| compound | space group | case | theory | remark | result |
|---|---|---|---|---|---|
| InGaAs2(110)–HfPt3 interface | - | - | ML-r2SCAN meta-GGA | - | interface energy 1.06 J/m² |
| ZnSe/In0.375Ga0.625As0.25P0.75 on ZnSe(001) | - | - | ML-HSE06+SOC | this method failed a lab check | hole barrier from the first layer into the second -0.58 eV |
| Na4SeS5 | Imma | - | ML-r2SCAN meta-GGA | - | electronic permittivity by r2SCAN 4.83 |
| orthorhombic KO(111) with a face-centered cubic Pt(100) overlayer | - | - | ML-r²SCAN+rVV10 | this method failed a lab check | work of separation 0.71 J/m² |
| non-crystalline S0.81As0.19 | - | - | ML-r²SCAN+rVV10 | a learned potential made the glass | Young's modulus 11.1 GPa |
| Ba4Sr4Ga6GeSe | Amm2 | - | ML-GGA-PBEsol | - | shear modulus 17.8 GPa |
| rock salt-structured MgO(110)–K(110) interface | - | - | ML-r²SCAN+rVV10 | this method failed a lab check | work of separation 0.81 J/m² |
| amorphous Al85Ta15 oxynitride with 25% N | - | - | ML-r²SCAN with HSE06's shift | a learned potential made the glass; this method failed a lab check | predicted Tauc gap 4.23 eV |
| Na2SrBe2F8 | R-3m | S_F center | ML-r²SCAN with HSE06 band edges | further charges may be stable | transition level above valence band (0/-1) 4.99 eV |
| SnO2-terminated cubic perovskite-structured BaSnO3(001)–Sb(0001) interface | - | - | ML-r²SCAN+rVV10 with HSE06 band edges | - | electron barrier 0.13 eV |
| BS | R-3m | N_S center | ML-HSE06 hybrid DFT | further charges may be stable | transition level above valence band (0/-1) 0.68 eV |
| Ba4CaTe5 | I4/m | - | ML-HSE06+D3 | - | predicted band gap 2.29 eV |
| Na2HgAs2S2 | P21 | - | ML-r2SCAN meta-GGA | - | bulk modulus 23.1 GPa |
| MgCdAs4 | P2221 | As_i center | ML-r²SCAN with HSE06 band edges | further charges may be stable | transition level above valence band (0/-1) 0.92 eV |
| Y4CdIn3 | P4/mmm | Y_In–In_Y double antisite, charge: 0 | ML-r2SCAN meta-GGA | - | energy to exchange two nearby atoms 1.41 eV |
| LaSbS3 | Pna21 | La_Sb center, growth conditions giving the lowest defect formation energy | ML-r²SCAN+rVV10 with HSE06 band edges | further charges may be stable | formation energy with Fermi level in mid gap 0.41 eV |
| BL Nb2PtSe6 | - | - | ML-r²SCAN+rVV10 | this method failed a lab check | work of separation 0.354 J/m² |
| Ag2CdSnSe2S2 | C2 | interstitial Ag (Ag_i) diffusion, ion charge: 1, path: the easiest | ML-HSE06 on a learned potential's paths | - | migration barrier 0.18 eV |
| BL ScHI | - | - | ML-r²SCAN+rVV10 | this method failed a lab check | work of separation 0.246 J/m² |
| MgV4NiO12 | P21/m | - | ML-r2SCAN meta-GGA | - | shear modulus 46.0 GPa |
| Im-3m V(100) on Pnna GeAsSe(001), fit 2 | - | - | ML-r²SCAN+rVV10 with HSE06 band edges | this method failed a lab check | electron barrier 1.34 eV |
| ML h-BN on a TiSe2 electrode | - | - | ML-r²SCAN+rVV10 with HSE06 band edges | this method failed a lab check | electron barrier 3.99 eV |
| CaCuAl3 | I4mm | - | ML-GGA-PBEsol | - | bulk modulus 72 GPa |
| O-terminated diamond(110)–Mg interface | - | - | ML-r²SCAN with HSE06 band edges | this method failed a lab check | electron barrier 3.85 eV |
| TlMnSbCl6 | P3 | - | ML-r²SCAN+rVV10 | - | electron effective mass 2.01 electron masses |
| monolayer WS2 on Cd(0001) | - | - | ML-r²SCAN+rVV10 | - | unrelaxed work of separation 0.44 J/m² |
| TiGeO4 | I41md | - | ML-r2SCAN meta-GGA | - | electronic permittivity by r2SCAN 5.52 |
| AgAlSeS | Cc | Al_Ag center, growth conditions giving the lowest defect formation energy | ML-r²SCAN+rVV10 with HSE06 band edges | further charges may be stable | formation energy with Fermi level in mid gap 1.80 eV |
| ML SnO on an Al(100) electrode | - | - | ML-r²SCAN+rVV10 with HSE06 band edges | this method failed a lab check | electron barrier 1.65 eV |
| β-TeO3(0001) covered by 3C-Ag(111) | - | - | ML-r²SCAN+rVV10 with HSE06 band edges | this method failed a lab check | electron barrier 0.08 eV |
| CaWIrO6 | P-31c | - | ML-HSE06 hybrid DFT | - | predicted band gap 1.29 eV |
| hexagonal AlN(11-20) covered by cubic CoSi(110) | - | - | ML-r²SCAN+rVV10 with HSE06 band edges | this method failed a lab check | electron barrier 2.56 eV |